# Estimates from a network trained on simulations for real and hypothetical materials (not calculations)

Compound, Symmetry, Functional, Small-sphere absorption in water over the 700–1350 nm range [μm²/μm³]
Ge2PtSr2, C2/m, ML-r2SCAN meta-GGA, 8.21
HfPd6Y5, Fmmm, ML-r2SCAN meta-GGA, 7.14
GdMg2Y, C2/c, ML-r2SCAN meta-GGA, 6.22
Ba3Ru2Sn, P4/mmm, ML-r2SCAN meta-GGA, 6.21
Ni12Ga3Si, C2/m, ML-r2SCAN meta-GGA, 3.26
Bi5C8Zr10, P-3m1, ML-r2SCAN meta-GGA, 6.11
LaNiSnGa2, Imm2, ML-r2SCAN meta-GGA, 4.72
Os3ReV12, Pm-3m, ML-r2SCAN meta-GGA, 3.32
La3N8TaZr4, I4/mmm, ML-r2SCAN meta-GGA, 6.62
CaNiRuB2, Cmmm, ML-r2SCAN meta-GGA, 5.22
Au2RhRu3Zr3, P-62m, ML-r2SCAN meta-GGA, 4.05
Ba3Ga2In2, Immm, ML-r2SCAN meta-GGA, 6.77
Y2AlIn3, Fmmm, ML-r2SCAN meta-GGA, 4.79
MnN2Rh5Sc2, P4/mbm, ML-r2SCAN meta-GGA, 4.86
Sm2GaCaGe, Pmmn, ML-r2SCAN meta-GGA, 5.41
Sc2Hf3Si4, P21/c, ML-r2SCAN meta-GGA, 6.35